{"compound": "amorphous SiO₂/HfO₂ stack with an oxide layer whose cations are 50% calcium and 50% neodymium", "method": "ML-r²SCAN", "remark": "a learned potential made the glass; this method failed a lab check; the HfO2 is largely crystalline", "shift in threshold voltage [V]": -0.762}
{"compound": "amorphous SiO₂/HfO₂ with a dipole layer of Ra oxide", "method": "ML-r²SCAN", "remark": "a learned potential made the glass; this method failed a lab check; the HfO2 is largely crystalline", "shift in threshold voltage [V]": -1.120}
{"compound": "amorphous SiO2/HfO2 with an oxide layer of 75% Y and 25% Mg", "method": "ML-r²SCAN", "remark": "a learned potential made the glass; this method failed a lab check; the HfO2 is largely crystalline", "shift in threshold voltage [V]": -0.390}
{"compound": "amorphous SiO2/HfO2 with an oxide layer of 75% Lu and 25% U", "method": "ML-r²SCAN", "remark": "a learned potential made the glass; this method failed a lab check; the HfO2 is largely crystalline", "shift in threshold voltage [V]": -0.138}